Estimates for ideal, clean interfaces

Within ML-r2SCAN+rVV10, TiN(001) on SnO2(100) (rutile structure) (remark: this method failed a lab check: a work of adhesion's change between two substrates) is found to have a work of separation of 1.76 J/m². hexagonal Zn(10-10)/orthorhombic MoO3(100) was studied in ML-r2SCAN+rVV10 (remark: this method failed a lab check: work of separation), where its work of separation equals 0.67 J/m². Within ML-r2SCAN+rVV10, Fm-3m HfN(100) on R-3m Cs2O(10-14) (remark: this method failed a lab check: work of separation) is found to have a work of separation of 1.01 J/m². Within ML-r2SCAN+rVV10, cubic YAg(100)/orthorhombic SrNbO3(010) is found to have a work of separation of 2.21 J/m². cubic TmMg(100)/orthorhombic HfTe5(010) was studied in ML-r2SCAN+rVV10, where its work of separation equals 2.39 J/m². Within ML-r2SCAN+rVV10, Pnnm PtGe2(110) on P63/mmc Lu(10-10) is found to have a work of separation of 3.36 J/m². cubic Nb(110)/cubic TiW(100) [bcc (100)] was studied in ML-r2SCAN+rVV10, where its work of separation equals 4.03 J/m². Within ML-r2SCAN+rVV10, P63/mmc Ti(0001) on Im-3m Li(100) is found to have a work of separation of 1.77 J/m². tetragonal Mn2Au(110)/rhombohedral PdCoO2(0001) was studied in ML-r2SCAN+rVV10, where its work of separation equals 4.39 J/m². TiSi2(111) (Fddd)/hexagonal La(0001) was studied in ML-r2SCAN+rVV10, where its work of separation equals 2.7 J/m². Within ML-r2SCAN+rVV10, rhombohedral MnTiO3(10-14)/orthorhombic K2S3(100) is found to have a work of separation of 0.67 J/m². Within ML-r2SCAN+rVV10, R-3m Y2C(10-14) on Pm-3m TbHg(100) is found to have a work of separation of 2.4 J/m². Within ML-r2SCAN+rVV10, P63/mmc TaS2(0001) on R3m NiS(02-21) is found to have a work of separation of 0.63 J/m². tetragonal IrO2(110)/orthorhombic NbB(010) was studied in ML-r2SCAN+rVV10, where its work of separation equals 5.16 J/m². Within ML-r2SCAN+rVV10, cubic BP(100)/tetragonal ZnF2(110) is found to have a work of separation of 1.23 J/m². cubic PdCu3(100)/tetragonal Zr3GeO8(001) was studied in ML-r2SCAN+rVV10 (remark: this method failed a lab check: work of separation), where its work of separation equals 1.37 J/m². Within ML-r2SCAN+rVV10, tetragonal PbTiO3(100)/rhombohedral TlErS2(0001) is found to have a work of separation of 0.28 J/m². Within ML-r2SCAN+rVV10, orthorhombic Ru5Si3(110)/tetragonal AlInP2(100) [zincblende (110)] (remark: this method failed a lab check: work of separation) is found to have a work of separation of 3.1 J/m². Within ML-r2SCAN+rVV10, cubic PtAl(110)/cubic YPt3(100) is found to have a work of separation of 3.98 J/m². Within ML-r2SCAN+rVV10, monoclinic Co2Al9(101)/tetragonal NbBO4(100) (remark: this method failed a lab check: work of separation) is found to have a work of separation of 1.8 J/m². hexagonal Pm(0001)/hexagonal CoSn(20-21) was studied in ML-r2SCAN+rVV10, where its work of separation equals 2.84 J/m². orthorhombic NiSi(011)/orthorhombic Cu3Al(100) was studied in ML-r2SCAN+rVV10, where its work of separation equals 2.83 J/m². Within ML-r2SCAN+rVV10, orthorhombic Fe3Al2Si4(010)/rhombohedral SrNiF6(10-10) (remark: this method failed a lab check: work of separation) is found to have a work of separation of 3.32 J/m². rhombohedral LiPb(10-11)/tetragonal Pa(110) was studied in ML-r2SCAN+rVV10, where its work of separation equals 2.71 J/m².